Estimates from a network trained on simulations for known or invented materials (not simulated directly)

With ML-r2SCAN+rVV10, we obtain for Ag₃CsSe₂ (space group P-3m1, trigonal) (at 300 K) a lattice thermal conductivity of 0.50 W/(m K).
Calculations on Au₂KNa₃P₂ (space group Pm, monoclinic) (at 300 K) with ML-r2SCAN yield a lattice thermal conductivity of 1.29 W/(m K).